Machine-learning estimates, not calculations

monoclinic HfO<sub>4</sub>Zr in Pc, copper at the zirconium position adjacent to magnesium at the zirconium position, long-range-ordered alloy by ML-predicted HSE06 hybrid DFT -> association energy for Cu<sub>Zr</sub>′′′ + Mg<sub>Zr</sub>′′ -> (Cu<sub>Zr</sub>-Mg<sub>Zr</sub>)′′′′′ (energy released on pairing) -0.59 eV
wurtzite GaN in P6<sub>3</sub>mc, niobium at the gallium position adjacent to the gallium self-interstitial by surrogate HSE06 hybrid DFT (remark: shallow levels aren't counted) -> triple donor level (3+/2+) above E<sub>v</sub> 1.88 eV
alpha-quartz SiO2 in P3221, O on Si's site next to Se on O's site by ML-predicted HSE06 hybrid DFT (remark: shallow levels aren't counted) -> double acceptor level (-/2-) above E<sub>v</sub> 5.72 eV
4H-CSi in P6<sub>3</sub>mc, gallium at the silicon position adjacent to tellurium at the carbon position by ML-predicted HSE06 hybrid DFT -> association energy for E<sub>F</sub> at midgap (energy released on pairing) 1.33 eV
theta-Al2O3 in C2/m, N on O's site next to interstitial Cu by surrogate HSE06 hybrid DFT (remark: shallow levels aren't counted) -> triple donor level (3+/2+) above E<sub>v</sub> 0.06 eV
monoclinic HfO2 in P21/c, Re on Hf's site next to interstitial N by ML-HSE06 hybrid DFT (remark: shallow levels aren't counted) -> transition level (4+/2+) below E<sub>c</sub> 4.16 eV
cubic Y2O3 in Ia-3, N on O's site next to interstitial F by estimated HSE06 hybrid DFT (remark: shallow levels aren't counted) -> double donor level (2+/+) above E<sub>v</sub> 1.83 eV
2H-MoS2 in P63/mmc, Cu on Mo's site next to Ta on Mo's site by ML-estimated HSE06 hybrid DFT -> association energy for neutral pair from neutral constituents (energy released on pairing) 0.34 eV
anatase TiO2 in I41/amd, Si on O's site next to interstitial O by estimated HSE06 hybrid DFT (remark: shallow levels aren't counted) -> transition level (6+/4+) above E<sub>v</sub> 1.9 eV
β-Ga<sub>2</sub>O<sub>3</sub>, palladium hopping between interstitial positions, doubly positive by ML-predicted r2SCAN meta-GGA -> migration barrier 0.83 eV
2H-WS2 in P63/mmc, Ti on W's site next to Ti on W's site by ML-estimated HSE06 hybrid DFT -> association energy for Ti<sub>W</sub>′′ + Ti<sub>W</sub>′ -> (Ti<sub>W</sub>-Ti<sub>W</sub>)′′′ (energy released on pairing) -0.9 eV
zinc-blende ZnSe in F-43m, C on Zn's site next to Ga on Zn's site by estimated HSE06 hybrid DFT (remark: shallow levels aren't counted) -> transition level (3+/+) above E<sub>v</sub> 0.94 eV
c-In<sub>2</sub>O<sub>3</sub>, magnesium at the indium position adjacent to lithium at an interstitial site by surrogate HSE06 hybrid DFT -> association energy for neutral pair from neutral constituents (energy released on pairing) 2.49 eV
periclase (MgO), silver at the magnesium position adjacent to sodium at an interstitial site by ML-predicted HSE06 hybrid DFT (remark: shallow levels aren't counted) -> double donor level (2+/+) above E<sub>v</sub> 0.32 eV
ZB AsGa, lanthanum at the gallium position adjacent to hydrogen at an interstitial site by ML-estimated HSE06 hybrid DFT -> association energy for La<sub>Ga</sub><sup>×</sup> + H<sub>i</sub><sup>•</sup> -> (La<sub>Ga</sub>-H<sub>i</sub>)<sup>•</sup> (energy released on pairing) 0.36 eV
monoclinic GaInO<sub>4</sub>Zn in P2/m, iron at the gallium position adjacent to the oxygen self-interstitial, long-range-ordered alloy by surrogate HSE06 hybrid DFT -> association energy for Fe<sub>Ga</sub><sup>×</sup> + O<sub>i</sub><sup>×</sup> -> (Fe<sub>Ga</sub>-O<sub>i</sub>)<sup>×</sup> (energy released on pairing) 0.17 eV